The (111) surface plane of Ba2O(O2) (P4/nmm, tetragonal) was studied in ML-r2SCAN meta-GGA, where its surface energy γ equals 0.46 J/m².